Estimates, from a fitted model

Thanks — so KPH3S3N has an ML-estimated ΔH_f of -0.54 eV per atom, right?